Estimates, from a fitted model

For each compound: ML-estimated compression modulus [GPa]; ML-estimated volume per atom [Å³ per atom]; ML-estimated thermal conductivity [W/(m K)]; ML-estimated fusion temperature [K]
Ba3Na3BiF12 = 47.6, 16.10, 0.96, 1100
Zr$_{2.86}$N$_{3.72}$O$_{0.28}$ [I$\bar{4}$3d] = 218, 11.10, 5.3, 2600
BaYSi$_{4}$As$_{7}$ = 57, 23.2, 1.79, 1400
Dy2SrB2O7 = 130, 12.29, 2.40, 1900
RbMg$_{2}$CdF$_{7}$ = 67, 13.70, 1.97, 1300
Br10O14 = 14.7, 18.43, 1.83, 360
K$_{2}$Mo$_{7}$O$_{22}$ = 49.5, 13.99, 2.41, 1000
MnGa$_{2}$Ge$_{2}$O$_{8}$ = 96, 13.60, 3.58, 1600
MgZrPd = 100, 19.06, 14.4, 1400
BaY$_{6}$Si$_{2}$O$_{14}$ = 139, 13.72, 2.15, 2300
CaYbSi$_{4}$N$_{7}$ [P6$_{3}$mc] = 182, 11.20, 10.2, 2400
RbAlSi$_{4}$O$_{10}$ = 68, 14.54, 2.24, 1600
LaAl$_{6}$ = 73, 20.4, 40.9, 1400
V$_{0.1365}$Ir$_{0.7735}$Se$_{2}$ = 111, 19.29, 2.77, 1400
SrMg$_{2}$Ta = 38.4, 26.3, 15.6, 1100
FeCoReIr = 279, 12.83, 25.4, 1900
Ti3GeC1.3Sn0.7 = 159, 14.28, 29.3, 2100
EuZn$_{3}$S$_{4}$ = 61, 21.3, 2.24, 1600
Li$_{2}$N$_{2}$ = 47.1, 9.28, 26.5, 860
Ti0.9Zr0.1C0.91 = 237, 10.93, 33.6, 3200
InMoNi$_{4}$Sb = 149, 14.41, 8.3, 1300
Mo2AlC = 209, 12.98, 27.5, 2200
PrZnO$_{3}$ = 158, 12.19, 2.99, 1700
Pt$_{3}$C$_{2}$ = 225, 12.74, 22.6, 1400
Ru$_{3}$N = 286, 11.84, 18.6, 1700
CaTi$_{0.04}$Sn$_{0.96}$SiO$_{5}$ = 118, 12.20, 3.51, 1800
Ba$_{2}$TmNbO$_{6}$ = 149, 14.80, 3.15, 2700
ZrCd$_{2}$SnO$_{6}$ = 165, 12.49, 4.19, 2000
Ni3Au [Pm-3m] = 180, 12.41, 78, 1500
PdZnO2 = 153, 11.50, 13.1, 1600
BaSb$_{2}$N$_{4}$ = 58, 18.47, 3.91, 1100
KMnBP$_{2}$O$_{8}$ = 56, 12.52, 2.21, 1200